Machine-learning estimates for possibly hypothetical materials (not simulated directly).

## Sc2MnSi (Amm2), neutral Sc vacancy, Sc-rich
ML-r²SCAN results
energy of formation: 2.77 eV

## Mn2Ga8Sn (P4mm), neutral Ga vacancy, Ga-rich
ML-r²SCAN results
energy of formation: 0.46 eV

## CeCu₂Sn (No. 225), neutral V_Sn, Sn-rich conditions
ML-GGA-PBEsol results
energy of formation: 2.29 eV

## AgCd₂GaS₄ (No. 121), neutral V_Cd, Cd-rich conditions
ML-r²SCAN results
energy of formation: 3.78 eV

## NaO₂₇P₉PbRh₂ (No. 2), neutral V_Na, Na-rich conditions
ML-r²SCAN results
energy of formation: 4.08 eV

## Ag₇Al₂Pd (No. 83), neutral V_Al, Al-rich conditions
ML-r²SCAN results
energy of formation: 1.19 eV

## Au₂EuGa (No. 62), neutral V_Ga, Ga-rich conditions
ML-r²SCAN results
energy of formation: 1.12 eV

## ScSb3 (C2/m), neutral Sb vacancy, Sb-rich
ML-r2SCAN+rVV10 results
energy of formation: 0.74 eV